Machine-learned estimates follow: all values approximate what the named method would give, and none is a calculation or measurement. Some random noise has been added.

Turning to a Te atom occupying an O lattice site complexed with a Fe atom occupying a Si lattice site in orthorhombic disilicon dinitride oxide (Si₂N₂O) (Cmc2₁), the ML-predicted hybrid DFT (HSE06) binding energy for neutral defects (isolated defects minus complex) amounts to 2.03 eV.
The entry for an Au_i-Mg_Ga pair in GaAs records the ML-predicted hybrid DFT (HSE06) association energy (neutral defects, energy cost of separating the pair) as about 0.7 eV.
The ML-predicted hybrid DFT (HSE06) value of the defect-defect binding energy for a single nickel adatom immediately neighbouring an extra nitrogen atom on the monolayer in 1L WSe2 (remark: all defects neutral) is 3.09 eV.
For reference, the ML-predicted hybrid DFT (HSE06) pair dissociation energy (energy needed to split the neutral pair into isolated neutral defects) for a single chlorine atom replacing Se paired with an extra tantalum atom on the monolayer at nearest-neighbour distance in 1L MoSe2 is 2.2 eV.
Within the ML-predicted hybrid DFT (HSE06) approximation, the association energy for neutral pair from neutral constituents (isolated defects minus complex) for Sb incorporated on the O sublattice paired with an interstitial Ni atom in monoclinic gallium oxide takes the value 2.3 eV.
The table lists the ML-predicted hybrid DFT (HSE06) association energy (positive if bound) for neutral defects for the Au_In–Va_In center in bixbyite In2O3 (Ia-3, #206) as about 1.2 eV.
We consider the Ru-B pair (Ru_i–B_i) in zinc-blende gallium arsenide (No. 216), for which the ML-predicted hybrid DFT (HSE06) binding energy (positive if they attract) (between neutral defects) is about 2.4 eV.
